ML-GW (G0W0@r2SCAN) predicts that Hg3AtBrO2 in P2_1/c, No. 14 has a predicted band gap of 1.22 eV.
ML-r2SCAN+rVV10 gives MgPtSeO6 in P-31c a bulk modulus B0 of 153 GPa.